Predictions of a model fitted to DFT for known or invented materials.

compound	symmetry	system	functional	work function φ [eV]
Ca6La3NiO11	#221	(310)-oriented surface	ML-DFT-r2SCAN	2.42
CaFe2Ge2	#139	(101)-oriented surface	ML-DFT-r2SCAN	3.33
Mg2IrPt3	#166	(11-23)-oriented surface	ML-DFT-r2SCAN	4.63
Mg2Rh2In	#71	(010)-oriented surface	ML-DFT-r2SCAN	4.07